* PtPdRhTi [Pmmm, orthorhombic], (001) surface plane: ML-r2SCAN meta-GGA workfunction 4.60 eV
* PbOs$_{4}$Sb$_{12}$ [Im-3, cubic], (110) surface plane: ML-RPBE RPBE adsorption energy of OH 0.00 eV